Calculated results with some random noise added

## alpha-quartz SiO2, Sn_Si substitutional defect adjacent to an extra K atom between lattice sites
approximate HSE06 results
remark: the host may rearrange around Sn_Si–K_i(-1); the host may rearrange around K_i(-1)
binding energy associated with Sn_Si(0) + K_i(-1) → Sn_Si–K_i(-1): 4.52 eV

## alpha-Al2O3 (R-3c), Zr on the Al site paired with Zr substituting for Al
approximate HSE06 results
fixed-charge binding energy (q = -1): 2.14 eV

## β-Si3N4, Al on Si's site next to Al on Si's site
approximate HSE06 results
complex binding energy for total charge -1: 0.69 eV

## wurtzite ZnO (P63mc), extra, interstitial H atom beside a Zn vacancy
approximate HSE06 results
binding energy (attraction positive) for v_Zn(-1) + H_i(+1) → v_Zn–H_i(0): 2.03 eV

## w-AlN, scandium at an aluminum site beside germanium substituting for aluminum
approximate HSE06 results
reaction energy gain for Ge_Al(-1) + Sc_Al(0) → Ge_Al–Sc_Al(-1): 0.14 eV

## diamond-cubic Ge (Fd-3m), nearest-neighbor pair of Ga in place of one Ge atom and As at a Ge site
approximate HSE06 results
binding energy for E_F pinned at the conduction band's bottom: 0.4 eV

## In0.5Ga0.5As, with In and Ga in alternate (001) planes (the real alloy is mostly random), Sn on In's site next to a vacancy of Ga
approximate HSE06 results
remark: Sn_In–v_Ga can rearrange into a lower defect; v_Ga can rearrange into a lower defect
binding energy of the complex formed via Sn_In(+1) + v_Ga(-2) → Sn_In–v_Ga(-1): 0.45 eV

## bixbyite Y2O3, Ge_Y-V_O pair
approximate HSE06 results
binding energy evaluated at mid-gap: 0.98 eV

## silicon, nearest-neighbour pair of substitutional In on the Si site and Ga at a site normally held by Si
approximate HSE06 results
binding energy evaluated at mid-gap: -0.22 eV

## cubic In2O3, complex of Hf in place of one In atom and substitutional Ti on the In sublattice
approximate HSE06 results
binding energy evaluated at mid-gap: -0.07 eV

## monoclinic ZrO2, nearest-neighbor pair of La substituting for Zr and F substituting for O
approximate HSE06 results
binding energy when E_F lies at mid-gap: 0.54 eV

## InGaZnO4 (P2/m), one Mg atom in place of a host Zn atom as a nearest neighbour of Sn on the Ga sublattice, an ordered alloy
approximate HSE06 results
neutral binding energy: -0.06 eV

## 4H-SiC (P63mc), complex of an extra O atom between lattice sites and B at a site normally held by C at nearest-neighbour separation
approximate HSE06 results
binding energy (positive if they attract) (B_C(-1) + O_i(0) → B_C–O_i(-1)): 0.71 eV

## monoclinic HfO2, interstitial Cu and a single Ca atom replacing Hf side by side
approximate HSE06 results
binding energy (positive if they attract) (Fermi level at mid-gap): 0.36 eV

## zircon-type ZrSiO4, nearest-neighbour configuration of an empty O lattice site and a single O vacancy
approximate HSE06 results
binding energy (positive if they attract) (Fermi level at the host's own trapped electron's level): -0.16 eV

## zinc-blende GaP (F-43m), Cd on Ga's site next to Si on Ga's site
approximate HSE06 results
binding energy (positive if they attract) (Fermi level at the conduction band's bottom): 0.35 eV